Machine-learning estimates (not calculations):

We ran ML-r2SCAN+U on Cu2ZnMnIn2O6 (space group No. 75) and found that its minimum lattice thermal conductivity is 1.06 W/m-K. We ran ML-r2SCAN+rVV10 on Ba3S3Sb4As2 (space group No. 189) (remark: probably metallic, and in good metals electrons carry most of the heat) and found that its minimum lattice thermal conductivity is 0.396 W/m-K.